Machine-learning estimates, not calculations

| crystal | space group | case | method | result |
|---|---|---|---|---|
| wurtzite AlN | - | Re_Al-Y_Al | ML-predicted HSE06 | binding energy (positive if they attract) (Re_Al(+1) + Y_Al(0) → Re_Al–Y_Al(+1)) 0.2 eV |
| wurtzite GaN | P63mc | Cd on Ga's site next to Y on Ga's site | ML-predicted HSE06 | binding energy (positive if they attract) (between neutral defects) 0.04 eV |
| HfZrO4 | Pc | La_Hf-P_Zr, an ordered alloy | ML-HSE06 | binding energy (positive if they attract) (La_Hf(-1) + P_Zr(-1) → La_Hf–P_Zr(-2)) 0.3 eV |
| 3C-SiC | F-43m | B on C's site next to Na on C's site | ML-estimated HSE06 | binding energy (positive if they attract) (B_C(-1) + Na_C(+2) → B_C–Na_C(+1)) 1.48 eV |
| monoclinic HfO2 | P21/c | Be_Hf-Mo_Hf | surrogate HSE06 | binding energy (positive if they attract) (Be_Hf(-2) + Mo_Hf(-1) → Be_Hf–Mo_Hf(-3)) -0.21 eV |
| diamond cubic Si | - | Cu_i-Li_i | surrogate HSE06 | binding energy (positive if they attract) (Cu_i(0) + Li_i(+1) → Cu_i–Li_i(+1)) 0.2 eV |
| InGaZnO4 | P2/m | Al_In-H_i, an ordered alloy | surrogate HSE06 | binding energy (positive if they attract) (Fermi level at the conduction band's bottom) 0.19 eV |
| α-Al2O3 | R-3c | As on O's site next to As on O's site | ML-estimated HSE06 | binding energy (positive if they attract) (As_O(-1) + As_O(0) → As_O–As_O(-1)) 1.17 eV |
| beta-Ga2O3 | - | As_O-H_i | ML-estimated HSE06 | binding energy (positive if they attract) (Fermi level at the conduction band's bottom) 0.85 eV |